ML-r²SCAN gives GaScS3 (Cc) a largest longitudinal e of 0.22 C/m². ML-r2SCAN+rVV10 and r2SCAN predicts that Ba2OSe (Pmn21) has a largest longitudinal e of 0.82 C/m². ML-r2SCAN+U and HSE06 gives MgMnF4 (Pnc2) a largest longitudinal e of 0.20 C/m². ML-r2SCAN+rVV10 and r2SCAN predicts that BaSr3Ca8Sn4Te16 (P212121) has a largest longitudinal e of 0.13 C/m². ML-r²SCAN gives Sc6In2SiS14 (P3) a largest longitudinal e of 1.21 C/m². ML-r²SCAN predicts that Ag3O(NO2) (I4cm) has a largest longitudinal e of 0.19 C/m². ML-r2SCAN+U and HSE06 gives Zn2MgF6 (R3) a largest longitudinal e of 0.19 C/m². ML-r²SCAN predicts that ScRhS (F-43m) has a largest longitudinal e of 0.32 C/m². ML-r²SCAN gives Na3Nb(O2)4 (Cm) a largest longitudinal e of 0.52 C/m². ML-r2SCAN+rVV10 and r2SCAN predicts that WOCl4 (tungsten oxytetrachloride) (I4) has a largest longitudinal e of 1.03 C/m². ML-r²SCAN predicts that LaAs3O9 (C2221) has a largest longitudinal e of 0.05 C/m². ML-r²SCAN predicts that NiGaTeS (Cc) has a largest longitudinal e of 0.42 C/m².